Predictions of a model fitted to DFT for real and hypothetical materials:

ML-r2SCAN+rVV10 gives C₁₂H₁₄NiN₄O₆ [P1̄] a bulk modulus of 23 GPa. ML-r2SCAN meta-GGA gives V₁₁W₂ [R3̄m] a bulk modulus of 190 GPa. ML-DFT (PBEsol) predicts that TiW6Al [F222] has a bulk modulus of 263 GPa. ML-r2SCAN meta-GGA gives Ir₄Fe₃Ga [P4mm] a bulk modulus of 249 GPa. ML-r2SCAN+U gives Ca2TaWO6 [P-1] a bulk modulus of 180 GPa. ML-r2SCAN+rVV10 gives NbRhP [Pnma] a bulk modulus of 253 GPa. ML-r2SCAN+U+rVV10 gives Li₅V(PO₄)₂F₂ [P2₁/c] a bulk modulus of 77 GPa. ML-r2SCAN+rVV10 predicts that K₂In₁₀Sn₃Se₁₉ [C2] has a bulk modulus of 23 GPa. ML-r2SCAN meta-GGA predicts that Sc₁₂P₄Pd₉Ru₅Pt₉ [Fmmm] has a bulk modulus of 171 GPa. ML-r2SCAN+rVV10 predicts that SbInO₄ [Cmmm] has a bulk modulus of 193 GPa. ML-r2SCAN meta-GGA gives Ti10In3N8 [P63/mmc] a bulk modulus of 197 GPa. ML-r2SCAN meta-GGA gives Zr2Ni2As3P [I-4m2] a bulk modulus of 139 GPa.